# Neural-network predictions for real and hypothetical materials (not first-principles results)

trigonal Y3Sc3Si4PdPt [P3m1] was studied in ML-r2SCAN meta-GGA, where its ΔE_f equals -1.00 eV per atom.